Machine-learning estimates, not calculations

Within ML-estimated r2SCAN+rVV10, D022 NbGa3(101)/NaTl-type LiGa(110) is found to have an ideal work of separation of 2.11 J/m2.
Within ML-estimated r2SCAN+rVV10, Ce(001) on MoB2(10−14) (rhombohedral MoB2 structure) (remark: this method has passed no lab check, and failed one on pairs that react) is found to have an ideal work of separation of 3.44 J/m2.
Within ML-estimated r2SCAN+rVV10, cubic GaP(110)/cubic Ca3SnO(110) is found to have an ideal work of separation of 0.98 J/m2.
rutile RuO2(100)/tetragonal Ta2B(211) was studied in ML-estimated r2SCAN+rVV10, where its ideal work of separation equals 4.77 J/m2.
Within ML-estimated r2SCAN+rVV10, orthorhombic HfSi2(010)/1T'-MoTe2(001) is found to have an ideal work of separation of 1.36 J/m2.
Within ML-estimated r2SCAN+rVV10, a Rh(001)/N-ended Ta2N(0001) stack (remark: this method has passed no lab check, and failed one on pairs that react) is found to have an ideal work of separation of 3.39 J/m2.
B2 TbMg(111)/rhombohedral HgIn(01-12) was studied in ML-estimated r2SCAN+rVV10, where its ideal work of separation equals 2.26 J/m2.
tetragonal Hf2Si(211)/cubic TiRu(110) was studied in ML-estimated r2SCAN+rVV10, where its ideal work of separation equals 4.44 J/m2.
hexagonal Mg(0001)/β-Lu2Si2O7(110) was studied in ML-estimated r2SCAN+rVV10 (remark: this method failed a lab check: work of separation), where its ideal work of separation equals 0.72 J/m2.
Within ML-estimated r2SCAN+rVV10, orthorhombic ZrSi(010)/cubic MgSe(100) (remark: this method failed a lab check: work of separation) is found to have an ideal work of separation of 1.06 J/m2.
tetragonal InGaP2(112) [zincblende (110)]/α-SrTa2O6(001) was studied in ML-estimated r2SCAN+rVV10, where its ideal work of separation equals 0.55 J/m2.
tetragonal Nb4O5(100)/rhombohedral NaHF2(01-12) was studied in ML-estimated r2SCAN+rVV10 (remark: this method failed a lab check: work of separation), where its ideal work of separation equals 1.14 J/m2.